Estimates, from a fitted model

# ML-estimated E_g [eV]; ML-estimated incompressibility [GPa]; ML-estimated ε_∞; ML-estimated volume per atom [Å³]
Ni0.32Zn0.68O 3.46 175 4.39 9.9
BiFe0.7Ni0.3O3 2.20 99 5.9 13.0
Ge2P 0.68 44.5 15.7 21
monoclinic ZrCu2Ni2S5 (C2/m) 0.85 78 11.0 16.7
Rb2NaAlI6 3.65 11.6 3.31 42
monoclinic Na3.84Li0.16SnO3 (Cc) 2.70 35.8 3.52 16.6
InP0.95Bi0.05 1.13 68 10.1 26
Pb0.87Sn0.2Se0.8Te0.13 0.16 48.0 26.8 29
PdAlI8 1.29 9.4 5.7 41
Cs0.6Rb1.4HgH4Se2O2 2.30 17.5 3.53 19.8
orthorhombic Sn0.95Ge0.05S (Pnma) 1.12 35.0 13.3 24
Rb2CuBr2Cl1.5F0.5 1.91 18.2 3.21 29
AgGa0.6In0.4Se2 1.55 48.4 7.0 26
RbPtI5 1.23 11.0 5.9 41
CrAg(PtS3)2 0.73 56 12.1 19.1
Ca1.79Ni0.21N 1.18 64 6.5 21
NaCd0.4Mg0.6Sb 0.80 30.2 9.5 27
Zn0.3Sr1.7ScRuO6 (P21/c) 1.42 150 5.5 12.5
Ba0.02Cu2Zn0.98SnSe4 1.05 60 8.7 23
CsSbAs 0.83 15.6 7.7 40
LiTiSe4O3 1.66 34.0 6.3 18.3
RbLaZnS3 3.43 28.7 4.54 27
Ce9Al3Fe3As4S27 1.51 58 6.5 22
Rb0.06K1.94Ag4Te3 1.04 28.8 7.7 29
Sr0.1Ba0.9NiSO 1.03 56 5.8 18.7
K2GeP2 1.75 23.0 5.6 28
tribarium diarsenide 0.85 33.5 9.6 37
Si2Os 0.94 222 16.9 14.0
RbAs5Se8 1.56 19.9 9.3 27
Li2ZnGe0.05Sn0.95S4 2.84 43.2 4.56 21
KNa2AsS4 3.14 22.0 3.78 25
Ce2As2S3 1.00 67 9.6 23